Output of a DFT surrogate for real and hypothetical materials (not calculations)

Task: estimate the ML-r2SCAN+rVV10 result for Ba4 S1 Se3 [Pmmm] (at T = 300 K).
Answer: lattice thermal conductivity 5.3 W/(m K)

Task: estimate the ML-r2SCAN+U result for Ba3 Fe2 O12 Pd1 Zr2 [P2] (at T = 300 K).
Answer: lattice thermal conductivity 3.34 W/(m K)

Task: estimate the ML-r2SCAN+U result for CoIn(FrO3)2 [P-1] (at 300 K).
Answer: lattice thermal conductivity 2.26 W/(m K)

Task: estimate the ML-DFT-r2SCAN result for Ge1 Se4 Y2 [Pnma] (at T = 300 K).
Answer: lattice thermal conductivity 0.86 W/(m K)